Predictions of a model fitted to DFT for real and hypothetical materials:

Task: estimate the ML-r²SCAN+rVV10 result for BaHfN2(001)/Sr2Ta2O7(010).
Answer: minimum distance across the interface d_min 2.63 Å

Q: What does ML-r²SCAN+rVV10 give for FeSe2(010)/SnSb2Te4(0001)?
A: The minimum distance across the interface d_min is 3.01 Å.

Task: estimate the ML-r²SCAN+rVV10 result for GaS(0001)/SrGd2O4(001).
Answer: minimum distance across the interface d_min 3.00 Å

Q: What does ML-r²SCAN+rVV10 give for ThSe2(101)/SnSe(100) [Pnma]?
A: The minimum distance across the interface d_min is 2.91 Å.

Q: What does ML-r²SCAN+rVV10 give for RbSmSe2(10-14)/BiOF(001)?
A: The minimum distance across the interface d_min is 2.39 Å.

Q: What does ML-r²SCAN+rVV10 give for RuTe2(110)/WSe2(0001)?
A: The minimum distance across the interface d_min is 3.24 Å.

Q: What does ML-r²SCAN+rVV10 give for Ba2NF(10-14)/cubic LaAlO3(110)?
A: The minimum distance across the interface d_min is 2.35 Å.

Q: What does ML-r²SCAN+rVV10 give for TiSi(210)/Ba5Nb4O15(0001)?
A: The minimum distance across the interface d_min is 1.94 Å.

Task: estimate the ML-r²SCAN+rVV10 result for TiO2(100) [P42/mnm]/KF(100).
Answer: minimum distance across the interface d_min 2.77 Å

Q: What does ML-r²SCAN+rVV10 give for Li(110)/NiS(02-21)?
A: The minimum distance across the interface d_min is 2.31 Å.

Q: What does ML-r²SCAN+rVV10 give for Co2Si(100)/Ca2Sn(100)?
A: The minimum distance across the interface d_min is 2.51 Å.

Q: What does ML-r²SCAN+rVV10 give for Ba2ZnAs2(110)/t-ZrO2(101)?
A: The minimum distance across the interface d_min is 2.63 Å.